Surrogate-model predictions

[surrogate HSE06 hybrid DFT] argutite (germania), P-Cr pair (P_O–Cr_i) (remark: shallow levels aren't counted): transition level (8+/6+) above Ev = 0.29 eV
[estimated HSE06 hybrid DFT] hafnia (HfO2) (Pca21, #29), Lu-Sr pair (Lu_Hf–Sr_Hf): association energy for (Lu_Hf–Sr_Hf)[-] from Lu_Hf[-] + Sr_Hf[0] (> 0 is attractive) = 0.22 eV
[ML-HSE06 hybrid DFT] wurtzite GaN (P63mc), C on N's site next to Y on Ga's site: association energy for (C_N–Y_Ga)[0] from C_N[0] + Y_Ga[0] (> 0 is attractive) = 0.18 eV
[ML-HSE06 hybrid DFT] hexagonal lanthana (P-3m1, #164), Hf-In pair (Hf_La–In_La): association energy for (Hf_La–In_La)[2-] from Hf_La[0] + In_La[2-] (> 0 is attractive) = 0.4 eV